Estimated by a model fitted to DFT

With surrogate r2SCAN+rVV10, we obtain for orthorhombic RbO(011) with a tetragonal MnF2(100) overlayer a work of separation (WoS) of 0.4 J m⁻². Calculations on orthorhombic PtSi(100) with an orthorhombic Fe3Al2Si4(001) overlayer with surrogate r2SCAN+rVV10 yield a work of separation (WoS) of 3.8 J m⁻².